# ML estimates for possibly hypothetical materials

With ML-DFT-r2SCAN, we obtain for a single Zr ↔ Sc site swap in Sc6Zr4O17 in #13 (charge: 0) a formation energy of a close antisite pair of 0.15 eV.
With ML-r2SCAN+U+rVV10, we obtain for a (001)-oriented surface of Cu9O10 in #2 a vacuum work function of 6.50 eV.
With ML-DFT-r2SCAN, we obtain for crystalline Mo3AlN4 on amorphous HfO2 (remark: a learned potential made the glass; this method failed a lab check) an effective gate work function φ_m,eff of 3.79 eV.
With an ML model of a dielectric-dependent hybrid + spin-orbit coupling, we obtain for Ba0.5Ca0.5HfO3/KTaO3 on KTaO3(001) (remark: this method failed a lab check) a conduction band lineup (KTaO3 measured from Ba0.5Ca0.5HfO3) of -2.04 eV.